Estimates, from a fitted model

Columns: ML-estimated volume per atom [Å³ per atom]; ML-estimated Debye temperature [kelvin]; ML-estimated elastic modulus [GPa]; ML-estimated melting temperature T_m [K]
Mn3As2H24O8N8, 9.3 350 32.5 578
HfMgP2, 18.9 390 150 2161
K2Mn2S3N12, 16.5 280 31.4 673
NiNdInO4, 12.4 410 164 2001
ZnH12P2Se4Br4O4 (#14), 17.0 170 14.7 423
AsH4, 13.6 190 10.4 165
Na3CeP2O8, 12.4 480 105 1413
BH3COCl, 11.8 280 16.3 373
Li2Er6MnIr6O23, 11.8 350 155 1675
La6Bi3Br4N3O7, 19.9 240 78 1496
TiNb2SeO10 (#70), 13.6 450 129 1315
NdOSb, 22 250 82 1746
K4Ti3F12 (#166), 14.9 360 61 1102
Ba3Ru2O7, 14.7 350 131 1716
KSc2Ru2I4F2O24, 16.4 260 41.6 773
BaTm2O4, 15.2 380 166 2382
BiSCl0.78I0.22, 26 160 36.1 822
Tb5Cu4Si4, 19.2 330 135 1580
RbSnOF3, 16.3 300 68 1147
CuP2OBr8H2, 26 130 13.0 355
Mg2BiAu, 22 180 58 952
Cu6Ag8WSi, 14.7 240 111 1101
KTbH2Mn2SO9 (P21/c), 11.6 380 81 1125
PSeO5, 12.8 400 78 685
H2PtPSeO3 (#14), 13.6 230 38.6 671
NdVTe, 24 220 83 1828
Sn0.04Ge0.96Sb4Te7, 31 170 48.6 802
Ba2AgNO5, 15.6 250 58 1168
Tl3GaSe3, 29 130 26.4 773
K6NbRbAs4 (#62), 34 180 20.9 1019
RbY(TeSe3)2, 30 160 30.1 883
Ba4GdB3O10, 15.2 340 87 1784